Estimated by a model fitted to DFT

Zr2Se (010)/Pa (110) stack / ML-estimated r²SCAN+rVV10 / work of separation 2.84 J/m²
K2S (111)/RaF2 (111) stack / ML-estimated r²SCAN+rVV10 / work of separation 0.31 J/m²
Pm-3m FeNi3(111) on P6/mmm NbB2(10-11) / ML-estimated r²SCAN+rVV10 / work of separation 4.18 J/m²
TiAlN2 (001) [rock salt (100)]/LaMg3 (110) stack / ML-estimated r²SCAN+rVV10 / work of separation 1.7 J/m²
MnP-type NiSi (111) with a Pb (111) overlayer / ML-estimated r²SCAN+rVV10 (remark: this method has passed no lab check, and failed one on pairs that react) / work of separation 1.53 J/m²
HfH2 (101)/Nb (110) stack / ML-estimated r²SCAN+rVV10 / work of separation 3.43 J/m²
R-3m SrUO4(01-12) on P42/mnm TiO2(110) / ML-estimated r²SCAN+rVV10 / work of separation 1.25 J/m²
HoAs (100)/AuZn (110) stack / ML-estimated r²SCAN+rVV10 / work of separation 1.44 J/m²
trigonal GeO2 (10-11)/NaCl (110) stack / ML-estimated r²SCAN+rVV10 / work of separation 0.69 J/m²
Fm-3m ThSe(100) on P-3m1 MgAl2C2(0001) / ML-estimated r²SCAN+rVV10 (remark: this method failed a lab check: work of separation) / work of separation 0.9 J/m²
Sc5Ge3 (10-10)/CuAu3 (100) stack / ML-estimated r²SCAN+rVV10 / work of separation 3.32 J/m²
Pnma Co2Si(101) on Pnma PtSi(101) / ML-estimated r²SCAN+rVV10 / work of separation 4.17 J/m²
FeSi (100)/CdZnTe2 (100) [zincblende (110)] stack / ML-estimated r²SCAN+rVV10 / work of separation 1.23 J/m²
Mo (100)/Mg2Sn (110) stack / ML-estimated r²SCAN+rVV10 (remark: this method failed a lab check: work of separation) / work of separation 2.76 J/m²
Rb2O (110)/CaO (100) stack / ML-estimated r²SCAN+rVV10 / work of separation 0.51 J/m²
LiGa (110)/Y3Al5O12 (110) stack / ML-estimated r²SCAN+rVV10 (remark: this method failed a lab check: work of separation) / work of separation 1.91 J/m²
SnS (100)/BaF2 (110) stack / ML-estimated r²SCAN+rVV10 / work of separation 0.36 J/m²
NbSi2 (10-10)/ε-GaSe (0001) stack / ML-estimated r²SCAN+rVV10 (remark: this method failed a lab check: work of separation) / work of separation 0.74 J/m²
Sr2NBr (0001)/SrCaGe (001) stack / ML-estimated r²SCAN+rVV10 / work of separation 0.43 J/m²
AuSn4 (010)/InSb (100) stack / ML-estimated r²SCAN+rVV10 (remark: this method failed a lab check: work of separation) / work of separation 1.09 J/m²
Ba2HfS4 (001)/MgBr2 (0001) stack / ML-estimated r²SCAN+rVV10 / work of separation 0.26 J/m²
PrMg2 (100)/MnO (100) stack / ML-estimated r²SCAN+rVV10 (remark: this method failed a lab check: work of separation) / work of separation 1.69 J/m²
Dy (10-10)/MoSe2 (0001) stack / ML-estimated r²SCAN+rVV10 (remark: this method failed a lab check: work of separation) / work of separation 1.39 J/m²
Fm-3m Ir2P(100) on C2/m Ni3Sn4(001) / ML-estimated r²SCAN+rVV10 / work of separation 3.7 J/m²